compound	method	remark	result
Zn0.6875Cd0.3125Se/CdS0.6875Se0.3125 heterojunction (substrate: Hg0.25Zn0.75Se(001))	ML-HSE06 with spin–orbit coupling	this method failed a lab check	conduction band lineup (CdS0.6875Se0.3125 measured from Zn0.6875Cd0.3125Se) -0.45 eV
In0.0625Al0.9375Sb/In0.625Ga0.375As0.875Sb0.125 heterojunction (substrate: In0.41Al0.59As(001))	ML-HSE06 with spin–orbit coupling	this method failed a lab check	conduction band lineup (In0.625Ga0.375As0.875Sb0.125 measured from In0.0625Al0.9375Sb) -0.82 eV
Hg0.125Cd0.875Te/Cd0.8125Mg0.1875Se0.25Te0.75 heterojunction (substrate: In0.75Al0.25As0.3125P0.125Sb0.5625(110))	ML-HSE06 with spin–orbit coupling	this method failed a lab check	conduction band lineup (Cd0.8125Mg0.1875Se0.25Te0.75 measured from Hg0.125Cd0.875Te) 0.04 eV
In0.625Ga0.375As0.6875P0.3125/InP heterojunction (substrate: GaAs(110))	ML-HSE06 with spin–orbit coupling	this method failed a lab check	conduction band lineup (InP measured from In0.625Ga0.375As0.6875P0.3125) 0.12 eV